Machine-learning estimates, not calculations

molybdenum(110)/cubic lanthanum(111) was studied in ML-predicted r2SCAN+rVV10, where its work of interfacial separation equals 3.13 J/m².

potassium hexachloropalladate(IV) (111)/titanium disulfide (0001) was studied in ML-predicted r2SCAN+rVV10, where its work of interfacial separation equals 0.25 J/m².

tantalum dioxide (110)/Ag5SbS4(110) was studied in ML-predicted r2SCAN+rVV10 (remark: this method failed a lab check: work of separation), where its work of interfacial separation equals 1.03 J/m².

Within ML-predicted r2SCAN+rVV10, HfSiS(001)/tantalum carbide (100) is found to have a work of interfacial separation of 0.76 J/m².

Within ML-predicted r2SCAN+rVV10, the strontium molybdate (112)/magnesium(0001) interface (remark: this method failed a lab check: a work of adhesion's change between two substrates) is found to have a work of separation (WoS) of 0.71 J/m².

Within ML-predicted r2SCAN+rVV10, dihafnium silicide (211)/chromium(100) is found to have a work of interfacial separation of 3.18 J/m².

monoclinic alumina(100)/sodium bromide (100) was studied in ML-predicted r2SCAN+rVV10, where its work of interfacial separation equals 0.27 J/m².

Within ML-predicted r2SCAN+rVV10, palladium monosilicide (101)/lanthanum dihydride (110) is found to have a work of interfacial separation of 1.68 J/m².

LaPt2(110)/calcium titanate (100) was studied in ML-predicted r2SCAN+rVV10 (remark: this method failed a lab check: work of separation), where its work of interfacial separation equals 1.79 J/m².

Pm-3m LaPd3(111) on I-42m Cu2ZnSiTe4(103) was studied in ML-predicted r2SCAN+rVV10 (remark: this method failed a lab check: work of separation), where its work of interfacial separation equals 1.78 J/m².

Within ML-predicted r2SCAN+rVV10, R-3m LiRhO2(0001) on R-3m CsICl2(01-12) is found to have a work of interfacial separation of 0.43 J/m².

Within ML-predicted r2SCAN+rVV10, magnesium(10-10)/chrome carbide (001) is found to have a work of interfacial separation of 2.76 J/m².